Machine-learning estimates, not calculations

Crystal; Symmetry; Case; Functional; Result
o-HfO2; Pca21; Li_Hf-Fe_i pair; surrogate HSE06; binding energy, neutral complex from neutral partners 7.06 eV
cubic GaAs; -; Si-on-Ga substitution next to Y substituting for Ga; ML-HSE06; binding energy (Fermi level at the valence band's top) 0.08 eV